Surrogate-model predictions

With estimated r2SCAN+rVV10, we obtain for Cmcm yttrium monosilicide (111)/P2_1/m molybdenum ditelluride (001) a work of separation of 0.88 J/m². Calculations on I4_1md niobium phosphide (103)/P-3m1 magnesium bromide (0001) with estimated r2SCAN+rVV10 (remark: this method failed a lab check: work of separation) yield a work of separation of 0.22 J/m². With estimated r2SCAN+rVV10, we obtain for Pm-3m MgAg(100)/I4/mmm Ca2ZnN2(001) (remark: this method failed a lab check: work of separation) a work of separation of 1 J/m². Calculations on P4_2/nmc Nb4O5(101)/Fddd titanium disilicide (010) with estimated r2SCAN+rVV10 yield a work of separation of 2.4 J/m². Calculations on Pm-3n Mo3Ga(110)/P6/mmm magnesium diboride (10-11) with estimated r2SCAN+rVV10 yield a work of separation of 4.04 J/m². Calculations on Ta-ended Ta2AlC(0001) covered by platinum(001) with estimated r2SCAN+rVV10 (remark: this method has passed no lab check, and failed one on pairs that react) yield a work of separation of 6.72 J/m². Calculations on Fm-3m lithium antimonide (100)/Pmn2_1 Te2SO7(010) with estimated r2SCAN+rVV10 yield a work of separation of 1.24 J/m². With estimated r2SCAN+rVV10, we obtain for P-6m2 tantalum nitride (11-20)/Fm-3m xenon(111) (remark: this method failed a lab check: work of separation) a work of separation of 0.15 J/m². With estimated r2SCAN+rVV10, we obtain for Fm-3m platinum(111)/I4/mcm Ta2Ni(101) a work of separation of 5.91 J/m². With estimated r2SCAN+rVV10, we obtain for magnesium carbonate (10−14) covered by chromium(110) (remark: this method failed a lab check: a work of adhesion's change between two substrates) a work of separation of 0.71 J/m². With estimated r2SCAN+rVV10, we obtain for Pm-3m ruthenium aluminide (100)/I4_1/amd hafnium silicate (110) (remark: this method failed a lab check: work of separation) a work of separation of 1.55 J/m². Calculations on P6_3/mmc lanthanum(0001)/P2_1/c Ba3P14(010) with estimated r2SCAN+rVV10 (remark: this method failed a lab check: work of separation) yield a work of separation of 2.01 J/m². With estimated r2SCAN+rVV10, we obtain for R3m barium titanate (11-20)/P4_2/mnm germanium dioxide (110) a work of separation of 0.9 J/m². With estimated r2SCAN+rVV10, we obtain for Im-3m cesium(110)/Fd-3m lanthanum hafnate (110) (remark: this method failed a lab check: work of separation) a work of separation of 0.42 J/m². With estimated r2SCAN+rVV10, we obtain for P6_3/mmc vanadium aluminum carbide (0001)/R-3c tellurium trioxide (0001) (remark: this method failed a lab check: work of separation) a work of separation of 9.19 J/m². With estimated r2SCAN+rVV10, we obtain for R-3m KPrS2(0001) on Pmmm KAuO2(011) a work of separation of 0.37 J/m².